{"compound": "Re3W on amorphous ZrO2", "method": "ML-r2SCAN meta-GGA", "remark": "a learned potential made the glass", "unrelaxed Wad [J/m²]": 3.00}
{"compound": "crystalline Hf3YC4/amorphous Al2O3", "method": "ML-r2SCAN meta-GGA", "remark": "a learned potential made the glass", "unrelaxed Wad [J/m²]": 3.58}
{"compound": "largely disordered YRe/amorphous ZrO2", "method": "ML-r2SCAN meta-GGA", "remark": "a learned potential made the glass", "unrelaxed Wad [J/m²]": 4.78}
{"compound": "Zr3Pt/amorphous Al2O3", "method": "ML-r2SCAN meta-GGA", "remark": "a learned potential made the glass", "unrelaxed Wad [J/m²]": 3.37}
{"compound": "Be3Ir/amorphous SiO2", "method": "ML-r2SCAN meta-GGA", "remark": "a learned potential made the glass", "unrelaxed Wad [J/m²]": 2.39}
{"compound": "NiZn on amorphous ZrO2", "method": "ML-r2SCAN meta-GGA", "remark": "a learned potential made the glass", "unrelaxed Wad [J/m²]": 1.19}
{"compound": "crystalline W3Ti/amorphous HfSiO4", "method": "ML-r2SCAN meta-GGA", "remark": "a learned potential made the glass", "unrelaxed Wad [J/m²]": 2.32}
{"compound": "Mo3Si/amorphous Al2O3", "method": "ML-r2SCAN meta-GGA", "remark": "a learned potential made the glass", "unrelaxed Wad [J/m²]": 1.62}